Estimated by a model fitted to DFT

Calculations on hexagonal LaGa₂ (0001)/orthorhombic YGe (001) with estimated r2SCAN+rVV10 yield a W_sep of 1.93 J/m^2.
Calculations on cubic C (100)/rhombohedral ZnSnO₃ (112̄0) with estimated r2SCAN+rVV10 yield a W_sep of 3.23 J/m^2.
Calculations on Pm-3n Nb3Sn(111) on Fm-3m Rb2PbCl6(111) with estimated r2SCAN+rVV10 (remark: this method failed a lab check: work of separation) yield a W_sep of 2.43 J/m^2.
With estimated r2SCAN+rVV10, we obtain for P6322 Ni3N(0001) on I4/mmm WSi2(001) a W_sep of 4.89 J/m^2.
Calculations on Fm-3m Cu(100) on R-3m YOF(0001) with estimated r2SCAN+rVV10 (remark: this method failed a lab check: work of separation) yield a W_sep of 0.47 J/m^2.
Calculations on orthorhombic NbB (010)/tetragonal PdS (001) with estimated r2SCAN+rVV10 (remark: this method failed a lab check: work of separation) yield a W_sep of 4.05 J/m^2.
With estimated r2SCAN+rVV10, we obtain for orthorhombic AuSn₄ (010)/orthorhombic PdP₂O₆ (010) (remark: this method failed a lab check: work of separation) a W_sep of 0.63 J/m^2.
Calculations on P6/mmm BaAg5(11-21) on P63/mmc Ti(10-10) with estimated r2SCAN+rVV10 yield a W_sep of 2.38 J/m^2.
With estimated r2SCAN+rVV10, we obtain for P63mc MoN(10-10) on Pnnm CrB4(101) a W_sep of 4.21 J/m^2.
With estimated r2SCAN+rVV10, we obtain for 4H SiC (101̄0)/tetragonal Ba₂CaWO₆ (101) a W_sep of 2.2 J/m^2.
With estimated r2SCAN+rVV10, we obtain for I4/mmm In(110) on P63/mmc MoS2(0001) (remark: this method failed a lab check: work of separation) a W_sep of 0.41 J/m^2.
Calculations on Cu (111) bonded to MgTiO₃ (101̄4) with estimated r2SCAN+rVV10 (remark: this method failed a lab check: a work of adhesion's change between two substrates) yield a W_sep of 0.88 J/m^2.